Estimated by a model fitted to DFT

trigonal Ag2F(10-10) on a cubic Laves phase NdPt2(110) substrate
functional: ML-r²SCAN+rVV10
interfacial work of separation: 2.55 J/m2

orthorhombic Cr3C2(001) on an orthorhombic GdScO3(100) substrate
functional: ML-r²SCAN+rVV10
remark: this method failed a lab check: work of separation
interfacial work of separation: 2.28 J/m2